Values estimated by a neural network for real and hypothetical materials

Task: estimate the ML-r²SCAN+rVV10 result for the Mg4BeZnC6N12 (010) surface in No. 7.
Answer: ionization energy 5.60 eV

Q: What does ML-r²SCAN+rVV10 give for the (110) surface of HgMgS2 in Cmmm?
A: The ionization energy is 6.27 eV.

Task: estimate the ML-r²SCAN+rVV10 result for the C12H17PS3 (10-2) surface in No. 4.
Answer: ionization energy 4.77 eV

Q: What does ML-r2SCAN meta-GGA give for the AgMg2AlS4 (102) surface in No. 121?
A: The ionization energy is 5.92 eV.

Q: What does ML-r²SCAN+rVV10 give for the RbCu (100) surface in No. 225?
A: The ionization energy is 3.13 eV.

Task: estimate the ML-r²SCAN+rVV10 result for the MgAlBiTe (10-11) surface in No. 160.
Answer: ionization energy 4.88 eV

Q: What does ML-r2SCAN meta-GGA give for the GeSnSe3 (011) surface in No. 5?
A: The ionization energy is 5.47 eV.

Task: estimate the ML-r²SCAN+rVV10 result for the Cs2Fe2As2O (02-3) surface in No. 2.
Answer: ionization energy 2.88 eV

Task: estimate the ML-r²SCAN+rVV10 result for the NaCdTeI (11-20) surface in No. 156.
Answer: ionization energy 5.56 eV

Q: What does ML-r2SCAN meta-GGA give for the (011) surface of CaLaON in Pbcm?
A: The ionization energy is 2.67 eV.

Task: estimate the ML-r2SCAN meta-GGA result for the Rb2Li2HfS4 (001) surface in No. 12.
Answer: ionization energy 2.13 eV

Q: What does ML-r2SCAN meta-GGA give for the LiNbIrAl (331) surface in No. 216?
A: The ionization energy is 3.66 eV.

Q: What does ML-r2SCAN meta-GGA give for the SrCdCl4 (101) surface in No. 88?
A: The ionization energy is 7.64 eV.

Task: estimate the ML-r²SCAN+rVV10 result for the (010) surface of AgSrInS3 in Cm.
Answer: ionization energy 5.17 eV

Task: estimate the ML-r²SCAN+D4 result for the (210) surface of SeO2 in Pnma.
Answer: ionization energy 7.96 eV

Task: estimate the ML-r²SCAN+rVV10 result for the SnGeTe3PbSe3 (210) surface in No. 2.
Answer: ionization energy 5.33 eV

Q: What does ML-r²SCAN+rVV10 give for the ordered Mg0.8Zn0.2Se (001) surface in No. 4?
A: The ionization energy is 6.55 eV.

Task: estimate the ML-r2SCAN meta-GGA result for the BaAg2GeS4 (100) surface in No. 121.
Answer: ionization energy 5.36 eV

Task: estimate the ML-r²SCAN+U result for the NiGeTeO6 (0001) surface in No. 149.
Answer: ionization energy 7.14 eV

Task: estimate the ML-r2SCAN meta-GGA result for the C8H8N6NiS2 (011) surface in No. 14.
Answer: ionization energy 5.58 eV

Task: estimate the ML-r2SCAN meta-GGA result for the (001) surface of PrZr2CuSe8 in P21/c (remark: 4f levels left out).
Answer: ionization energy 5.54 eV

Task: estimate the ML-r²SCAN+rVV10 result for the Ba2PbO4 (100) surface in No. 55.
Answer: ionization energy 4.24 eV

Q: What does ML-r2SCAN meta-GGA give for the Al7CrO12 (11-1) surface in No. 15?
A: The ionization energy is 6.02 eV.

Q: What does ML-r2SCAN meta-GGA give for the Ca5Ir3O11 (01-1) surface in No. 2?
A: The ionization energy is 3.49 eV.

Q: What does ML-r²SCAN+rVV10 give for the (001) surface of Ca4Ge3S10 in I4/mmm?
A: The ionization energy is 5.63 eV.

Task: estimate the ML-r2SCAN meta-GGA result for the KBaAuTe (101) surface in No. 129.
Answer: ionization energy 3.99 eV

Task: estimate the ML-r²SCAN+rVV10 result for the KNi2AlO6 (0001) surface in No. 176.
Answer: ionization energy 3.79 eV

Task: estimate the ML-r2SCAN meta-GGA result for the (011) surface of lisitsynite (KSi2BO6).
Answer: ionization energy 5.54 eV

Q: What does ML-r²SCAN+rVV10 give for the (110) surface of Rb2H2Te in C2/c?
A: The ionization energy is 4.05 eV.

Q: What does ML-r²SCAN+rVV10 give for the Cd2Cu4Sb2MoS10 (01-1) surface in No. 2?
A: The ionization energy is 5.17 eV.

Q: What does ML-r²SCAN+U give for the MnZrO3 (0001) surface in No. 148?
A: The ionization energy is 4.86 eV.

Task: estimate the ML-r2SCAN meta-GGA result for the C10H24GaN3 (010) surface in No. 2.
Answer: ionization energy 4.72 eV